# Machine-learning estimates (not calculations)

melt-quenched amorphous silicon strontium oxynitride (Si0.88Sr0.12O0.716N0.776) was studied in ML-r2SCAN with HSE06's shift (remark: a learned potential made the glass; this method failed a lab check), where its predicted E_Tauc equals 5.00 eV.
amorphous Si68Al15Co9Ti8 oxynitride with 11% N was studied in ML-r2SCAN with HSE06's shift (remark: a learned potential made the glass; this method failed a lab check), where its predicted E_Tauc equals 4.29 eV.